{"compound": "cubic Cs2Ca2(CO3)3", "space_group": "I2_13", "method": "ML-r2SCAN", "vib. free energy (100 K) [meV/atom]": 87.2}
{"compound": "tetragonal NaBiGe2O4", "space_group": "P4/nmm", "method": "ML-r2SCAN", "vib. free energy (100 K) [meV/atom]": 48.9}
{"compound": "tetragonal ZnSeIrS6", "space_group": "P4_2nm", "method": "ML-r2SCAN", "vib. free energy (100 K) [meV/atom]": 39.0}
{"compound": "hexagonal La4MgSi3O13", "space_group": "P6_3", "method": "ML-r2SCAN+U", "vib. free energy (100 K) [meV/atom]": 73.2}
{"compound": "tetragonal CaZr2WO8", "space_group": "I-42m", "method": "ML-r2SCAN", "vib. free energy (100 K) [meV/atom]": 67.1}
{"compound": "tetragonal TlCuSF", "space_group": "P4/nmm", "method": "ML-r2SCAN", "vib. free energy (100 K) [meV/atom]": 20.4}
{"compound": "monoclinic Ge2TeSe3O3", "space_group": "P2_1", "method": "ML-r2SCAN+U", "vib. free energy (100 K) [meV/atom]": 43.0}
{"compound": "hexagonal Ag2Bi2Ga2S3Cl8", "space_group": "P-62c", "method": "ML-r2SCAN+rVV10", "vib. free energy (100 K) [meV/atom]": 21.9}